Surrogate-model predictions

YGe(010)/NiGe(101) junction | ML-r²SCAN+rVV10 | W_sep: 2.6 J m-2
Rh(001) on Ti2N(110) (anti-rutile structure) | ML-r²SCAN+rVV10 (remark: this method has passed no lab check, and failed one on pairs that react) | W_sep: 4.9 J m-2